This document contains no calculations or measurements, only machine-learned estimates of what each named method would give. Some random noise has been added.

The interface segregation energy (lowest-energy interface site minus semiconductor bulk site) obtained with estimated r2SCAN for Sn occupying one Si site at the buried interface of VRh3 (relaxed from COD 1523066)-covered Si (111) (remark: an idealized interface) is -0.22 eV.
Estimated r2SCAN puts the segregation energy per atom (most stable interface position minus a position inside the semiconductor) for a single Mg atom replacing Si at the junction of Ti5Sn3 and Si (001) (remark: an idealized interface) at -2.85 eV.
The estimated r2SCAN best-site segregation energy for N on the Si sublattice located at the Si (001)/Ta2Co (relaxed from COD 1524529) boundary (remark: an idealized interface) is about -2.6 eV.
For interstitial Ru located at the Si (111)/YGa2 (relaxed from COD 1523117) boundary (remark: an idealized interface), the estimated r2SCAN interfacial segregation energy is about -1.85 eV.
Modelling substitutional Se on the Si site at the interface of Si (110) with an overlayer of Cr3Si (remark: an idealized interface) with estimated r2SCAN, one finds that the bulk-to-interface segregation energy is about -1.8 eV.
For one Ru atom in an interstitial position at the interface between Pd2Ge and Si (111) (remark: an idealized interface), the interfacial segregation energy expected from estimated r2SCAN is -1.54 eV.
If estimated r2SCAN is used for the Cr_i defect at the interface that Si (001) forms with Ta (remark: an idealized interface), the resulting interface segregation energy is -3.0 eV.
Modelling the C-on-Si substitution sitting between the TaPt2 film and the Si (001) surface (remark: an idealized interface) with estimated r2SCAN, one finds that the dopant segregation energy is -0.6 eV.
With estimated r2SCAN, the segregation energy (energy change on moving the dopant from inside the semiconductor to its most stable interface site) for Al at a site normally held by Si located at the Si (001)/Nb (bcc) boundary (remark: an idealized interface) is -1.57 eV.
Our estimated r2SCAN estimate of the best-site segregation energy (interface minus semiconductor interior) for the Pt2Ge/Si (001) heterointerface hosting one W atom in an interstitial position (remark: an idealized interface) is -1.8 eV.
When the Zn interstitial at the SiGe (001) face beneath a layer of Sc5Si3 (remark: an idealized interface) is treated with estimated r2SCAN, the interfacial segregation energy (energy at the preferred interface site, taking the semiconductor interior as zero) is about -2.12 eV.
Our estimated r2SCAN estimate of the interface segregation energy for the vanadium interstitial located at the Si (001)/Nb3Ge boundary (remark: an idealized interface) is -1.9 eV.
Next is an interface between GdSi2 (ThSi2 type) and Si (001) containing the Zn interstitial (remark: an idealized interface), where estimated r2SCAN puts the dopant segregation energy (positive if the dopant prefers the semiconductor interior to every interface site) at -2.0 eV.
For a system consisting of the SrGe/Si (110) interface with substitutional Se on the Si site (remark: an idealized interface), the estimated r2SCAN interfacial dopant segregation energy is -3.1 eV.
For substitutional N on the Ge site placed at the TiSi2-on-Ge (001) interface (remark: an idealized interface), estimated r2SCAN gives the segregation energy (energy change on moving the dopant from inside the semiconductor to its most stable interface site) as -1.8 eV.
What does estimated r2SCAN give for the segregation energy (negative when the best interface site is more stable than a site inside the semiconductor) of B at an interstitial site at the interface of Al on Si (110) (remark: an idealized interface)? -3.03 eV.
Estimated r2SCAN interface segregation energy (referenced to the dopant inside the semiconductor, negative if the best interface site attracts it) for Mo at an interstitial site at the interface of Si (110) with an overlayer of IrO2 (remark: an idealized interface): about -0.9 eV.
With the estimated r2SCAN functional, the segregation energy (energy change on moving the dopant from inside the semiconductor to its most stable interface site) for the Mg/Si (111) interface with Au at an interstitial site (remark: an idealized interface) works out to -3.5 eV.
